Machine-learning estimates, not calculations

Crystal, Space group, System, Theory, Remark, Result
GaSb, F-43m, "interstitial Si atoms, q = +2, zinc-blende", ML-estimated r2SCAN, -, migration barrier 0.91 eV
4H-SiC, -, Ge at a C site paired with a Si vacancy, estimated HSE06, -, charge-conserving binding energy for Ge_C(0) + v_Si(-1) → Ge_C–v_Si(-1) 2.69 eV
CoSi2, -, "Mo(Si) diffusing via V(Si), fluorite-type", ML-r2SCAN, -, kinetic barrier to long-range diffusion 2.08 eV
2H-WSe2, -, "extra, interstitial Fe atom beside a Ti_W substitution", ML-HSE06, shallow levels aren't counted, 0/-1 ionization level above the VBM 1.2 eV
bcc Mo, -, Te_Mo + V_Mo complex, surrogate r2SCAN, -, migration energy 1.78 eV
SrTiO3, -, "Cd interstitial carrying total charge +2, tetragonal", ML-predicted r2SCAN, -, activation energy for migration 0.95 eV
2H-AlN, -, Cl at a N site next to Fe on the Al site, ML-predicted HSE06, -, binding energy (positive if they attract) (Fermi level at mid-gap) 1.32 eV
wurtzite GaN, -, Ge on the Ga site next to Mo replacing a Ga atom, ML-predicted HSE06, shallow levels aren't counted, ε(+2/+1) above the valence band maximum 2.06 eV
Al2O3, C2/m, "Ta on Al moving with a neighbouring V_Al in the -1 charge state, θ-phase", ML-predicted HSE06, -, migration enthalpy 2.78 eV
In2O3, Ia-3, "interstitial Pd atoms in charge state 0, bixbyite", ML-r2SCAN, -, migration barrier 0.63 eV
beta-Si3N4, P63/m, first-neighbour pair formed by Sn at a site normally held by Si and a vacancy left by a missing Si atom, surrogate HSE06, -, binding energy (positive if they attract) (Sn_Si(0) + v_Si(-4) → Sn_Si–v_Si(-4)) 0.65 eV
zinc-blende GaAs, -, C_As substitution paired with W on the Ga site, ML-HSE06, shallow levels aren't counted, transition level for 0/-1 relative to the VBM 1.31 eV
zinc-blende SiGe, F-43m, "1NN complex of the Si monovacancy with one K atom in an interstitial position, an ordered alloy", surrogate HSE06, -, pair binding energy (v_Si(-3) + K_i(+1) → v_Si–K_i(-2)) 1.65 eV
TiO2, -, "substitutional F on the O sublattice diffusing with a O vacancy with charge +3, rutile", ML-estimated r2SCAN, -, diffusion barrier 0.97 eV
rhombohedral LaAlO3, -, substitutional B on the La sublattice paired with Na at an Al site, ML-estimated HSE06, -, complex binding energy for total charge +2 1.54 eV
cubic BAs, F-43m, In substituting for B paired with Sb on the B site, ML-HSE06, -, binding energy (positive if they attract) (In_B(0) + Sb_B(+2) → In_B–Sb_B(+2)) -0.26 eV
diamond cubic Si, Fd-3m, 1NN complex of Ag on the Si sublattice with the S_Si substitutional defect, estimated HSE06, -, binding energy for Ag_Si(0) + S_Si(+2) → Ag_Si–S_Si(+2) 1.42 eV
m-HfO2, -, Ba on the Hf sublattice in the first coordination shell of Be occupying one Hf site, ML-predicted HSE06, shallow levels aren't counted, transition level below conduction band (0/-2) 4.25 eV
quartz-type GeO2, -, Si in place of one Ge atom beside Al on the Ge site, estimated HSE06, shallow levels aren't counted, transition level above valence band (0/-1) 1.65 eV
wurtzite ZnO, P63mc, F on O's site next to interstitial N, ML-predicted HSE06, -, energy gain upon F_O(+1) + N_i(+1) → F_O–N_i(+2) -0.52 eV
hexagonal La2O3, -, C substituting for La with Cl occupying one O site as its nearest neighbour, ML-predicted HSE06, shallow levels aren't counted, "+4/+2 level, VBM-referenced 0.56 eV"
bulk 2H-WS2, -, 1NN complex of Hf at a site normally held by W with the As_W substitutional defect, estimated HSE06, -, defect-pair binding energy for As_W(0) + Hf_W(-1) → As_W–Hf_W(-1) 0.35 eV
HfZrO4, Pc, "P on the Zr sublattice in the first coordination shell of the W_Hf substitutional defect, an ordered alloy", ML-estimated HSE06, shallow levels aren't counted, -1/-2 ionization level above the VBM 4.77 eV
zinc-blende InP, -, P at a site normally held by In with Ga occupying one In site as its nearest neighbour, estimated HSE06, -, "complex binding energy, Ga_In(0) + P_In(+1) → Ga_In–P_In(+1) 0.05 eV"
α-quartz SiO2, -, Fe_i(0), surrogate r2SCAN, -, hopping barrier for long-range diffusion 0.26 eV
wurtzite BeO, -, Pt_i(+2), ML-predicted r2SCAN, -, migration enthalpy 1.68 eV
InGaZnO4, P2/m, "Re_In substitutional defect with the Zr_Zn substitutional defect as its nearest neighbour, an ordered alloy", ML-predicted HSE06, shallow levels aren't counted, E(+5/+4) − E_VBM 1.21 eV
CdTe, F-43m, "migration of interstitial Au, zinc-blende, charge -1", surrogate r2SCAN, -, migration energy 0.71 eV
monoclinic ZrO2, -, Ca_Zr–V_Zr complex with charge -6, surrogate r2SCAN, -, migration barrier 2.52 eV
diamond (C), -, La_C-O_C complex, estimated HSE06, -, binding energy for E_F pinned at mid-gap 5.34 eV
"zircon, ZrSiO4", -, niobium substituting for zirconium beside germanium substituting for zirconium, ML-estimated HSE06, shallow levels aren't counted, "-2/-3 level, VBM-referenced 6.09 eV"
cubic BN, -, complex of a C_N substitution and Ca at a B site, surrogate HSE06, shallow levels aren't counted, transition level above valence band (0/-1) 2.05 eV